Estimated by a model fitted to DFT

theta-Al$_{2}$O$_{3}$, La–As complex (LaAl–AsO) by surrogate hybrid DFT (HSE06) => binding energy of the complex (energy cost of separating the pair) for neutral defects 0.4 eV